Machine-learning estimates, not calculations

corundum (Al2O3), Na_{Al}–La_{Al} complex | ML-estimated hybrid DFT (HSE06) | binding energy (positive if they attract) (La_Al(+1) + Na_Al(+1) → La_Al–Na_Al(+2)): 0.76 eV
polar orthorhombic HfO2 in Pca21, Sr_{Hf}–Al_{Hf} complex | estimated hybrid DFT (HSE06) | binding energy (positive if they attract) (Al_Hf(-1) + Sr_Hf(-2) → Al_Hf–Sr_Hf(-3)): 0.11 eV
Si, Ni_{i}–Cu_{i} complex | ML-hybrid DFT (HSE06) | binding energy (positive if they attract) (Cu_i(+1) + Ni_i(0) → Cu_i–Ni_i(+1)): 0.12 eV
α-quartz SiO2, Li_{i}–Nb_{Si} complex | ML-estimated hybrid DFT (HSE06) | binding energy (positive if they attract) (Nb_Si(+1) + Li_i(+1) → Nb_Si–Li_i(+2)): -0.93 eV
β-Ga2O3 in C2/m, W on Ga's site next to Zr on Ga's site | ML-predicted hybrid DFT (HSE06) | binding energy (positive if they attract) (between neutral defects): 0.08 eV
romarchite (SnO), Li_{Sn}–Fe_{Sn} complex | surrogate hybrid DFT (HSE06) | binding energy (positive if they attract) (Fe_Sn(+1) + Li_Sn(-1) → Fe_Sn–Li_Sn(0)): 0.34 eV
MgO, F_{i}–Li_{Mg} complex | ML-hybrid DFT (HSE06) | binding energy (positive if they attract) (Fermi level at mid-gap): -0.2 eV
GaN, Zn_{Ga}–As_{Ga} complex | ML-hybrid DFT (HSE06) | binding energy (positive if they attract) (between neutral defects): 2.7 eV
wurtzite AlN in P63mc, Mo on Al's site next to interstitial Co | ML-hybrid DFT (HSE06) | binding energy (positive if they attract) (Mo_Al(+1) + Co_i(+1) → Mo_Al–Co_i(+2)): -0.16 eV
HfZrO4 in Pc, P on Zr's site next to Ti on Hf's site, an ordered alloy | estimated hybrid DFT (HSE06) | binding energy (positive if they attract) (Fermi level at the host's own trapped hole's level): 0.21 eV
4H-SiC in P63mc, F on C's site next to Ti on C's site | ML-estimated hybrid DFT (HSE06) | binding energy (positive if they attract) (between neutral defects): 1.74 eV
α-quartz GeO2 in P3121, Sn on Ge's site next to interstitial Fe | surrogate hybrid DFT (HSE06) | binding energy (positive if they attract) (Fermi level at mid-gap): 0.07 eV